Estimated by a model fitted to DFT

Q: What does ML-predicted r2SCAN+rVV10 give for Pm-3m HoRh(100) on Fm-3m RbCl(100) (remark: this method failed a lab check: work of separation)?
A: The W_sep is 0.49 J m⁻².

Task: estimate the ML-predicted r2SCAN+rVV10 result for P-62m TaN(10-10) on R-3c Al2O3(01-12) (remark: this method failed a lab check: work of separation).
Answer: W_sep 1.95 J m⁻²

Task: estimate the ML-predicted r2SCAN+rVV10 result for the InBi(001) [P4/nmm]/Pd3Sn(100) [Pm-3m] interface.
Answer: W_sep 2.44 J m⁻²

Q: What does ML-predicted r2SCAN+rVV10 give for the TiAl(110) [P4/mmm]/Co2Al9(011) [P21/c] interface?
A: The W_sep is 3.06 J m⁻².